Learned estimates of DFT results for materials that may not exist (not calculations):

ML-HSE06 + SOC predicts that the In0.1875Al0.1875Ga0.625As/CdS heterojunction, (001) orientation, at the in-plane lattice constant of InP (remark: this method failed a lab check) has an electron barrier from the first layer into the second of -0.27 eV.

ML-HSE06 + SOC gives In0.3125Ga0.6875As0.25P0.75/In0.375Al0.625As on GaAs(110) (remark: this method failed a lab check) an electron barrier from the first layer into the second of 0.00 eV.